ML estimates (not first-principles results):

When the interface of GaAs0.375P0.625 with AlP, (110) orientation, at the in-plane lattice constant of AlAs0.125P0.875 is calculated with ML-HSE06 with spin–orbit coupling (remark: this method failed a lab check), the conduction band offset E_c(AlP) − E_c(GaAs0.375P0.625) is -0.61 eV.

When AlCuMgPd (#216) is calculated with ML-r2SCAN, the plasma frequency ω_p is 8.27 eV.

We ran ML-r2SCAN on H in the Ru matrix (T = 500 K) and found that its ΔG_seg at grain boundaries is -0.51 eV.

When Mn4O15Sr7 (#14) is calculated with ML-HSE06, the predicted band gap E_g is 3.66 eV.